Estimates, from a fitted model

Columns: ML-estimated smallest direct gap [eV]; ML-estimated forbidden gap [electron volts]; ML-estimated electronic dielectric constant; ML-estimated thermal conductivity [W/(cm K)]; ML-estimated mean atomic volume [Å³]
Al₀.₀₆Ga₁.₉₄O₃: 5.2 5.0 3.56 0.089 10.4
CuHoBaSe₃: 2.1 2.0 6.4 0.0117 25
CeCa₂O₄: 3.8 3.7 3.97 0.0378 14.6
Na2PdN2: 1.8 1.1 6.1 0.052 14.1
ErYO₃: 6.3 5.8 3.70 0.0420 14.3
BeBiI2Br3: 2.6 2.3 4.85 0.00490 34
PbSi₂O₆: 3.4 3.4 3.30 0.061 12.5
GeO: 3.2 2.0 6.1 0.064 15.0
Mg₀.₄Zn₀.₆S (Fm3̄m, cubic): 3.6 3.6 6.0 0.0198 17.4
Al₄GeC₄: 2.9 2.3 7.2 0.114 11.7
Ba4Nb2S9: 2.3 2.2 5.6 0.0084 28
AlCsSe₂: 3.9 3.7 3.81 0.0104 34
MgSb₄N₂O₈: 3.6 3.1 4.17 0.0201 15.1
SnNF: 3.1 2.6 4.32 0.128 13.3
Sn₂Cu₂Mn₂K₂O₇: 2.1 2.0 4.19 0.0222 15.1
BLi(VSe3)2: 1.1 0.9 8.7 0.0112 21
AlHo₃S₆: 3.1 3.0 5.7 0.0164 22
Fd-3m Rh0.0054Si0.0626Ge0.916Sn0.016: 0.77 0.68 17.1 0.089 23
Ni₃Rb₂Se₄: 1.3 0.9 6.3 0.0155 25
AlSe (P6̄m2, hexagonal): 3.0 2.3 6.3 0.153 24
CdAlLa₃S₇: 3.2 3.0 5.7 0.0093 24
K₀.₆Tl₁.₄TeO₃: 3.3 3.1 4.24 0.0089 20
CsO₆Ti₂Y: 4.0 3.4 4.80 0.0193 13.1
YbBr: 1.5 1.4 5.2 0.0168 30
CuNd₂SrO₅: 2.5 2.1 4.60 0.0229 14.0
CuWO2: 1.9 1.9 7.3 0.064 11.9
ScSbS3: 1.8 1.5 8.3 0.0156 23
Rb₂AgBiI₂Br₄: 2.4 2.1 4.88 0.00315 37
MoRe₀.₀₀₁S₁.₉₉₉: 1.9 1.8 12.3 0.87 17.7
Fe1.769Sm0.2P0.0187O3: 2.1 2.1 5.9 0.055 10.6
Al0.51Ga0.49P: 2.5 2.4 8.1 0.334 20
GaP0.99Bi0.01: 2.4 2.2 9.3 0.500 20